ZnPtO3 (Pbca) was studied in ML-DFT (r2SCAN), where its hole Frohlich coupling equals 1.65.

Within ML-r²SCAN+rVV10 and r²SCAN, Na<sub>4</sub>P<sub>2</sub>Se<sub>6</sub> (P-1) is found to have a hole Frohlich coupling of 2.52.

ZrTa(PO4)3 (R3c) was studied in ML-DFT (r2SCAN), where its hole Frohlich coupling equals 7.6.

Ba<sub>2</sub>Ca<sub>2</sub>P<sub>2</sub>O (I4/mmm) was studied in ML-DFT (r2SCAN), where its hole Frohlich coupling equals 1.36.

HoSF (P4/nmm) was studied in ML-DFT (r2SCAN), where its hole Frohlich coupling equals 1.91.

Ba<sub>6</sub>Sr<sub>4</sub>V<sub>6</sub>O<sub>25</sub> (P1) was studied in ML-DFT (r2SCAN), where its hole Frohlich coupling equals 13.4.

Ba<sub>2</sub>CaWN<sub>4</sub> (Fddd) was studied in ML-DFT (r2SCAN), where its hole Frohlich coupling equals 3.7.

Zn<sub>2</sub>HfO<sub>4</sub> (C2/m) was studied in ML-DFT (r2SCAN), where its hole Frohlich coupling equals 3.6.

SrSc<sub>2</sub>SiO<sub>6</sub> (P2<sub>1</sub>/c) was studied in ML-DFT (r2SCAN), where its hole Frohlich coupling equals 5.9.

Within ML-DFT (r2SCAN), Pb(PO<sub>4</sub>)F (Pnma) is found to have a hole Frohlich coupling of 5.8.

Within ML-DFT (r2SCAN), MgCaGeO<sub>4</sub> (P4<sub>1</sub>22) is found to have a hole Frohlich coupling of 4.8.

TlIO<sub>2</sub>F<sub>2</sub> (Pca2<sub>1</sub>) was studied in ML-DFT (r2SCAN), where its hole Frohlich coupling equals 9.2.

Within ML-r²SCAN+rVV10 and r²SCAN, Ga<sub>7</sub>Se<sub>10</sub> (C2) is found to have a hole Frohlich coupling of 2.07.

SrCaAl<sub>2</sub>O<sub>5</sub> (P1) was studied in ML-DFT (r2SCAN), where its hole Frohlich coupling equals 6.9.

Within ML-DFT (r2SCAN), tetragonal indium lutetium arsenide In₃LuAs₄ (P4̄n2, tetragonal) is found to have a hole Frohlich coupling of 0.33.

tricalcium divanadate (Cmce) was studied in ML-DFT (r2SCAN), where its hole Frohlich coupling equals 6.3.

CdSnAsSb (Cc) was studied in ML-r²SCAN+rVV10 and r²SCAN, where its hole Frohlich coupling equals 0.098.

Ca<sub>4</sub>Te<sub>3</sub>Se (P2/c) was studied in ML-r²SCAN+rVV10 and r²SCAN, where its hole Frohlich coupling equals 1.31.

Within ML-DFT (r2SCAN), HfAl<sub>2</sub>Zn<sub>2</sub>O<sub>7</sub> (Cm) is found to have a hole Frohlich coupling of 4.7.

Within ML-DFT (r2SCAN), Sr<sub>2</sub>TiGe<sub>3</sub>O<sub>10</sub> (Pnma) is found to have a hole Frohlich coupling of 7.5.

ZnMo<sub>2</sub>O<sub>7</sub> (P2<sub>1</sub>) was studied in ML-DFT (r2SCAN), where its hole Frohlich coupling equals 7.6.

K2Cu2US4 (C2/m) was studied in ML-DFT (r2SCAN), where its hole Frohlich coupling equals 3.17.

RbKZn2O3 (P42/mnm) was studied in ML-DFT (r2SCAN), where its hole Frohlich coupling equals 6.1.

Within ML-DFT (r2SCAN), SrPb<sub>2</sub>NdGaTi<sub>3</sub>O<sub>12</sub> (P2<sub>1</sub>) is found to have a hole Frohlich coupling of 3.09.

Within ML-DFT (r2SCAN), Fr<sub>5</sub>Tb<sub>4</sub>Si<sub>4</sub>O<sub>16</sub>F (I-4) is found to have a hole Frohlich coupling of 10.8.

Sc4CaS7 (P4122) was studied in ML-DFT (r2SCAN), where its hole Frohlich coupling equals 1.57.

neodymium oxytelluride (I4/mmm) was studied in ML-DFT (r2SCAN), where its hole Frohlich coupling equals 2.17.

Ag<sub>2</sub>BiAlSe<sub>4</sub> (Pmn2<sub>1</sub>) was studied in ML-DFT (r2SCAN), where its hole Frohlich coupling equals 1.20.

SbCO<sub>3</sub> (R-3m) was studied in ML-r²SCAN+rVV10 and r²SCAN, where its hole Frohlich coupling equals 3.7.

SrLi<sub>2</sub>GeSeS<sub>3</sub> (P1) was studied in ML-r²SCAN+rVV10 and r²SCAN, where its hole Frohlich coupling equals 2.27.

Within ML-DFT (r2SCAN), Ca2ZnSb2 (Cmc21) is found to have a hole Frohlich coupling of 0.57.

Li<sub>2</sub>MgGe (P-43m) was studied in ML-DFT (r2SCAN), where its hole Frohlich coupling equals 0.311.